YAgMgF6 (space group No. 102), hydrogen interstitial (H(i)), defect formation energy minimized over growth conditions; ML-r²SCAN with HSE06 band edges (remark: further charges may be stable); formation energy with Fermi level in mid gap 2.1 eV
BaSe (space group No. 225), bromine interstitial (Br(i)), defect formation energy minimized over growth conditions; ML-r²SCAN+rVV10 with HSE06 band edges (remark: further charges may be stable); formation energy with Fermi level in mid gap 2.1 eV
ZnBe3Se4 (space group No. 215), substitutional antimony impurity at the selenium site (Sb(Se)); an ML model of the study of a defect (r²SCAN, against HSE06's band edges, with one trapped carrier's self-interaction removed) (remark: further charges may be stable); defect's formation energy in mid-gap, under the growth that favours it 1.4 eV
CuScS2 (space group No. 156), substitutional phosphorus impurity at the sulfur site (P(S)), defect formation energy minimized over growth conditions; ML-r²SCAN with HSE06 band edges (remark: further charges may be stable); formation energy with Fermi level in mid gap 0.7 eV
CZrO4 (space group No. 2), oxygen interstitial (O(i)), defect formation energy minimized over growth conditions; ML-r²SCAN with HSE06 band edges (remark: further charges may be stable); formation energy with Fermi level in mid gap 2.8 eV
GaN (space group No. 156), gallium-site vacancy (V(Ga)), defect formation energy minimized over growth conditions; ML-r²SCAN with HSE06 band edges (remark: further charges may be stable); formation energy with Fermi level in mid gap 7.2 eV
ZnGeAs2 (space group P42/m), In on Zn's site, in the growth that favours it most; ML-r²SCAN+rVV10 with HSE06 band edges (remark: further charges may be stable); formation energy with Fermi level in mid gap 0.5 eV
ordered Ba1.5Ca0.5PbO3 (space group No. 164), calcium antisite on the lead site (Ca(Pb)), defect formation energy minimized over growth conditions; ML-r²SCAN with HSE06 band edges (remark: further charges may be stable); formation energy with Fermi level in mid gap 0.9 eV
NaAlSi (space group No. 216), silicon interstitial (Si(i)), defect formation energy minimized over growth conditions; ML-r²SCAN with HSE06 band edges (remark: further charges may be stable); formation energy with Fermi level in mid gap 2.3 eV
BaAl2Sb2O7 (space group R32), Eu on Ba's site, in the growth that favours it most; ML-r²SCAN with HSE06 band edges (remark: further charges may be stable); formation energy with Fermi level in mid gap 0.8 eV
CuAlSnSe4 (space group No. 82), substitutional cobalt impurity at the copper site (Co(Cu)), defect formation energy minimized over growth conditions; ML-r²SCAN+rVV10 with HSE06 band edges (remark: further charges may be stable); formation energy with Fermi level in mid gap 0.3 eV
LaAl4C3N (space group No. 8), calcium interstitial (Ca(i)), defect formation energy minimized over growth conditions; ML-r²SCAN with HSE06 band edges (remark: further charges may be stable); formation energy with Fermi level in mid gap 3.1 eV
GaNbO4 (space group No. 2), lithium interstitial (Li(i)); an ML model of the study of a defect (r²SCAN, against HSE06's band edges) (remark: further charges may be stable); defect's formation energy in mid-gap, under the growth that favours it -0.3 eV
Li2GeSe3 (space group No. 14), selenium-site vacancy (V(Se)), defect formation energy minimized over growth conditions; ML-r²SCAN with HSE06 band edges (remark: further charges may be stable); formation energy with Fermi level in mid gap 1.0 eV
Cd7ZnTe8 (space group F-43m), Na on Cd's site; an ML model of the study of a defect (r²SCAN+rVV10, against HSE06's band edges) (remark: further charges may be stable); defect's formation energy in mid-gap, under the growth that favours it 0.5 eV
B2Sb3AsS10 (space group No. 160), substitutional cobalt impurity at the antimony site (Co(Sb)), defect formation energy minimized over growth conditions; ML-r²SCAN+rVV10 with HSE06 band edges (remark: further charges may be stable); formation energy with Fermi level in mid gap 1.2 eV
KSbS2 (space group C2/c), interstitial H; an ML model of the study of a defect (r²SCAN+rVV10, against HSE06's band edges) (remark: further charges may be stable); defect's formation energy in mid-gap, under the growth that favours it 1.3 eV
FeTe2 (space group Pnnm), Br on Te's site, in the growth that favours it most; ML-r²SCAN with HSE06 band edges (remark: further charges may be stable); formation energy with Fermi level in mid gap 1.8 eV
Sn2BiInSe5 (space group No. 36), indium-site vacancy (V(In)), defect formation energy minimized over growth conditions; ML-r²SCAN+rVV10 with HSE06 band edges (remark: further charges may be stable); formation energy with Fermi level in mid gap 0.8 eV
Sc11Nb3O24 (space group No. 1), substitutional titanium impurity at the niobium site (Ti(Nb)); an ML model of the study of a defect (r²SCAN, against HSE06's band edges) (remark: further charges may be stable); defect's formation energy in mid-gap, under the growth that favours it -0.5 eV
YNbO4 (space group No. 15), substitutional zirconium impurity at the yttrium site (Zr(Y)), defect formation energy minimized over growth conditions; ML-r²SCAN with HSE06 band edges (remark: further charges may be stable); formation energy with Fermi level in mid gap -1.0 eV
La10Se19 (space group No. 86), hydrogen interstitial (H(i)), defect formation energy minimized over growth conditions; ML-r²SCAN+rVV10 with HSE06 band edges (remark: further charges may be stable); formation energy with Fermi level in mid gap 1.4 eV
Gd2O2(CN2) (space group No. 164), substitutional indium impurity at the nitrogen site (In(N)), defect formation energy minimized over growth conditions; ML-r²SCAN with HSE06 band edges (remark: further charges may be stable); formation energy with Fermi level in mid gap 4.2 eV
HfO(C2O4) (space group I-4m2), Hf on C's site, in the growth that favours it most; ML-r²SCAN+rVV10 with HSE06 band edges (remark: further charges may be stable); formation energy with Fermi level in mid gap 2.8 eV
Cu3In2GaSe6 (space group C2), Sn on In's site, in the growth that favours it most; ML-r²SCAN with HSE06 band edges (remark: further charges may be stable); formation energy with Fermi level in mid gap 0.3 eV
LaBO3 (space group No. 11), substitutional nickel impurity at the boron site (Ni(B)), defect formation energy minimized over growth conditions; ML-r²SCAN with HSE06 band edges (remark: further charges may be stable); formation energy with Fermi level in mid gap 0.6 eV
fischesserite (Ag3AuSe2), substitutional palladium impurity at the silver site (Pd(Ag)), defect formation energy minimized over growth conditions; ML-r²SCAN with HSE06 band edges (remark: further charges may be stable); formation energy with Fermi level in mid gap 0.7 eV
CsNbB2O6 (space group No. 31), substitutional tungsten impurity at the niobium site (W(Nb)), defect formation energy minimized over growth conditions; ML-r²SCAN with HSE06 band edges (remark: further charges may be stable); formation energy with Fermi level in mid gap -1.2 eV
YAsO4 (space group I41/amd), Fe on O's site, in the growth that favours it most; ML-r²SCAN with HSE06 band edges (remark: further charges may be stable); formation energy with Fermi level in mid gap 3.7 eV
BaNd2HfO6 (space group No. 132), substitutional aluminum impurity at the oxygen site (Al(O)), defect formation energy minimized over growth conditions; ML-r²SCAN with HSE06 band edges (remark: further charges may be stable); formation energy with Fermi level in mid gap 1.9 eV
MgO, substitutional cobalt impurity at the magnesium site (Co(Mg)), defect formation energy minimized over growth conditions; ML-r²SCAN with HSE06 band edges (remark: further charges may be stable); formation energy with Fermi level in mid gap 0.4 eV
Na3AgO2 (space group No. 72), substitutional chromium impurity at the sodium site (Cr(Na)), defect formation energy minimized over growth conditions; ML-r²SCAN with HSE06 band edges (remark: further charges may be stable); formation energy with Fermi level in mid gap 5.4 eV